Mg3Se2SO9 (Cmce), at 300 K / ML-r2SCAN+U / median free path (heat carriers) 28.8 nm
SnPd₂Co (P6₃/mmc) / ML-DFT (r2SCAN) / elastic constant (C13) 103 GPa
Ru4Mo3Cr (P4/mmm) / ML-DFT (r2SCAN) (remark: probably metallic, and in good metals electrons carry most of the heat) / minimum lattice thermal conductivity 1.21 W/(m K)
CrDyB₄ (Pbam) / ML-DFT (r2SCAN) / resistivity times mean free path along best axis 189 ×10⁻¹⁶ Ω m²
BiBaNa (Imm2) / ML-r2SCAN+rVV10 / electron density of states mass 0.202 m_e
YScGeCl₂ (P3m1) / ML-DFT (r2SCAN) / r2SCAN gap without the coupling 0.29 eV
SnFe₃Al₂Ca₁₄ (I4/mmm) / ML-DFT (r2SCAN) / bulk over shear modulus 1.64
AlZnHf₂ (Amm2) / ML-DFT (r2SCAN) / absorption of a small sphere in water (400 to 700 nm) 18.5 μm²/μm³